Rough figures, taken from calculations and perturbed at random

| Formula | Space group | Case | Method | Remark | Result |
|---|---|---|---|---|---|
| alpha-alumina | R-3c | substitutional Zn on the Al site adjacent to an Al monovacancy (ZnAl–VAl) | approximate HSE | Zn_Al–v_Al can rearrange into a lower defect | transition level above valence band (-1/-2) 1.46 eV |
| wurtzite aluminum nitride | - | substitutional B on the Al site adjacent to substitutional O on the N site (BAl–ON) | approximate HSE | - | transition level above valence band (0/-1) 4.56 eV |
| 4H-silicon carbide | - | substitutional As on the Si site adjacent to a Si-on-C antisite (AsSi–SiC) | approximate HSE | As_Si–Si_C(+1) can rearrange into a lower defect; As_Si–Si_C can rearrange into a lower defect | transition level above valence band (+1/-1) 3.42 eV |
| zinc-blende gallium arsenide | F-43m | substitutional Cu on the Ga site adjacent to substitutional Te on the As site (CuGa–TeAs) | approximate HSE | - | transition level above valence band (0/-1) 0.43 eV |
| monoclinic HfO2 | P21/c | S on O's site next to W on Hf's site | approximate HSE | a level of S_O–W_Hf may be missing | transition level above valence band (+2/+1) 2.89 eV |
| hafnon (hafnium silicate) | - | substitutional F on the O site adjacent to substitutional La on the Hf site (FO–LaHf) | approximate HSE | the host may rearrange around F_O–La_Hf(-2) | transition level above valence band (0/-2) 5.65 eV |
| beta-gallium oxide | C2/m | substitutional Ge on the Ga site adjacent to substitutional Hf on the Ga site (GeGa–HfGa) | approximate HSE | at or just beyond a band edge in HSE06 | transition level above valence band (+2/0) 4.26 eV |
| HfZrO4 (HZO) | Pc | substitutional W on the Hf site adjacent to a H interstitial (W_Hf–H_i), an ordered alloy | approximate HSE | - | transition level above valence band (+1/0) 3.65 eV |
| α-quartz SiO2 | P3221 | As on Si's site next to C on O's site | approximate HSE | As_Si–C_O(+1) can rearrange into a lower defect; As_Si–C_O can rearrange into a lower defect | transition level above valence band (+1/0) 2.53 eV |
| wurtzite gallium nitride | P63mc | substitutional S on the N site adjacent to a N monovacancy (SN–VN) | approximate HSE | S_N–v_N(+4) may not be converged; at or just beyond a band edge in HSE06 | transition level above valence band (+4/+2) -0.03 eV |